Q: What does ML-r²SCAN give for Zr4Ti4Be4B3O9 (P3m1, #156)?
A: The resistivity at 300 K is 40.8 μΩ cm.

Task: estimate the ML-r²SCAN+U result for PbP2O5 (Pmmn, #59) (at 300 K).
Answer: isotopically pure lattice thermal conductivity 1.59 W/(m K)

Task: estimate the ML-r²SCAN+rVV10 with HSE06 band edges result for the Co2Si (100)/monoclinic Ga2O3 (100) contact (remark: this method failed a lab check).
Answer: electron barrier 0.30 eV

Q: What does ML-r²SCAN+rVV10 give for Nb4GeBi2 (I4/mcm, #140)?
A: The predicted band gap is 0.00 eV.

Task: estimate the ML-r²SCAN+rVV10 result for the Sn_Te + Te_Sn antisite pair in SnTe (Pnma, #62) (charge: 0).
Answer: energy to exchange two nearby atoms 1.93 eV

Q: What does an ML model of a dielectric-dependent hybrid + SOC give for the interface of SrSnO3 with PbTixGe1−xO3 (x = 0.5), strained to PrScO3 (001) (remark: this method failed a lab check)?
A: The electron barrier from the first layer into the second is 0.26 eV.

Q: What does ML-HSE06 give for LiCuMn3Te4 (Pna21, #33)?
A: The predicted band gap is 2.25 eV.

Task: estimate the ML-r²SCAN and r²SCAN+rVV10 result for CdMoTeO6 (P21212, #18).
Answer: static permittivity 17.1

Q: What does ML-r²SCAN give for the Pd impurity in W at T = 850 K?
A: The free energy of segregation to grain boundaries is -1.47 eV.

Task: estimate the ML-r²SCAN result for Hf2AlP (P63/mmc, #194).
Answer: resistivity at 300 K 22.9 μΩ cm

Task: estimate the ML-r²SCAN+rVV10 result for In (110) on NbAs (001) (remark: this method failed a lab check).
Answer: work of separation 2.97 J/m²

Q: What does ML-r²SCAN+rVV10 give for ordered GaSi0.25Ge0.75CN (P21, #4)?
A: The bulk modulus is 205 GPa.

Q: What does ML-r²SCAN+U give for NaCeTiO4 (P4/nmm, #129)?
A: The energy of formation is -3.25 eV per atom.

Q: What does ML-HSE06 give for Ba2SiSe2S2 (P21/m, #11)?
A: The predicted band gap is 3.51 eV.

Task: estimate the ML-r²SCAN+U and HSE06 result for Ba2VO(LiO4)2 (C2/c, #15).
Answer: static permittivity 9.0

Q: What does ML-r²SCAN with HSE06 band edges give for C_N in YSi3N5 (P212121, #19) (remark: further charges may be stable)?
A: The transition level above valence band (+1/0) is 0.96 eV.

Q: What does ML-r²SCAN with HSE06 band edges give for YTe on top of AlGaN2 (0001) (remark: this method failed a lab check)?
A: The electron barrier is 0.86 eV.

Task: estimate the ML-r²SCAN+U result for Ba4Co2Se3S3O18 (Pca21, #29) (remark: without LO-TO splitting).
Answer: top optical phonon 1145 cm⁻¹

Q: What does ML-r²SCAN give for Pr2CrTe4O14 (P-1, #2)?
A: The mean electron mass is 6.3 electron masses.

Task: estimate the ML-r²SCAN+rVV10 result for PH4Rb4Mn2Cl9 (P21/m, #11).
Answer: mean electron mass 6.7 electron masses

Task: estimate the ML-r²SCAN+rVV10 result for non-crystalline LuYAlON (21.4 at.% Lu, 11.3 at.% Y, 10.9 at.% Al, 38.3 at.% O and 18 at.% N) (remark: a learned potential made the glass).
Answer: density 6.97 g/cm³

Q: What does ML-r²SCAN give for ZrCo6P4 (20-21) (P-6m2, #187)?
A: The surface energy is 1.91 J/m².

Q: What does ML-r²SCAN give for Zn3Al2 (001) (Pnma, #62)?
A: The surface energy is 0.74 J/m².

Task: estimate the ML-r²SCAN result for VTaP2 (P2/m).
Answer: bulk modulus 170 GPa

Q: What does ML-r²SCAN+rVV10 give for BaTa2Se6 (0001) (P-31m, #162)?
A: The surface energy is 0.36 J/m².

Task: estimate the ML-r²SCAN result for ordered Ta2.25Nb0.75Ti2Si4 (P63/mmc, #194).
Answer: plasma frequency 2.28 eV

Task: estimate the ML-r²SCAN, quasi-harmonic to first order result for ReAl2 (Fddd, #70).
Answer: mean linear thermal expansion at 300 K by r2SCAN 7.0 10⁻⁶/K

Task: estimate the ML-r²SCAN+rVV10 result for non-crystalline As-Se-S (33 at.% Se and 15 at.% S, balance As) (remark: a learned potential made the glass).
Answer: Young's modulus 16.2 GPa

Q: What does ML-r²SCAN give for Ta2C (P-31m) (remark: without LO-TO splitting)?
A: The top optical phonon is 686 cm⁻¹.

Q: What does ML-r²SCAN+rVV10 give for monolayer GaS on TaSe2?
A: The unrelaxed work of separation is 0.25 J/m².

Task: estimate the ML-r²SCAN result for VZn3Ga4Fe16 (Amm2, #38).
Answer: shear modulus 59 GPa

Q: What does ML-r²SCAN+rVV10 give for ferroelectric orthorhombic HfO2 (110) on GaP (110) (remark: this method failed a lab check)?
A: The work of separation is 1.21 J/m².